K3NiH4Br (space group P4/nmm)
functional: ML-r2SCAN+rVV10
total magnetic moment per atom: 0.00 μ_B/atom

ordered MnAl0.25InGa0.75HgO5 (space group P-1, no. 2)
functional: ML-r2SCAN
estimated direct band gap: 0.6 eV

CeNF (space group P4/nmm)
functional: ML-r2SCAN
vibrational free energy F_vib at T = 600 K: -85 meV/atom

KFe2P5O16 (space group Cmcm)
functional: ML-r2SCAN+U
logarithmic volume derivative of the magnetic moment: 0.0

RbZnH2Se2O6Cl (space group P2/c, no. 13)
functional: ML-r2SCAN + spin-orbit coupling
valence-band spin-splitting strength αv: 0.000 eV Å

Al2Ca3Ge3O12 garnet
functional: ML-r2SCAN
cell volume per atom: 11 Å3/atom

PdGd (space group Cmcm, no. 63)
functional: ML-r2SCAN
single-crystal elastic constant C12: 66 GPa

NiZrTi (space group P-62m, no. 189)
functional: ML-r2SCAN
single-crystal elastic constant C33: 176 GPa